# Properties predicted by machine learning for real and hypothetical materials

Compound	Functional	Remark	Result
β-Al<sub>0.5</sub>In<sub>0.5</sub>GaO<sub>3</sub>/β-Al<sub>0.5</sub>In<sub>0.25</sub>Ga<sub>1.25</sub>O<sub>3</sub> interface (substrate: β-Al<sub>0.5</sub>Ga<sub>1.5</sub>O<sub>3</sub>(001))	an ML model of a dielectric-dependent hybrid + spin-orbit coupling	this method failed a lab check	valence band offset of β-Al<sub>0.5</sub>In<sub>0.5</sub>GaO<sub>3</sub> with respect to β-Al<sub>0.5</sub>In<sub>0.25</sub>Ga<sub>1.25</sub>O<sub>3</sub> 0.18 eV
AgNbO<sub>3</sub>/LaSc<sub>0.25</sub>In<sub>0.75</sub>O<sub>3</sub> interface (substrate: BaSnO<sub>3</sub>(001))	an ML model of a dielectric-dependent hybrid + spin-orbit coupling	this method failed a lab check	valence band offset of AgNbO<sub>3</sub> with respect to LaSc<sub>0.25</sub>In<sub>0.75</sub>O<sub>3</sub> 0.72 eV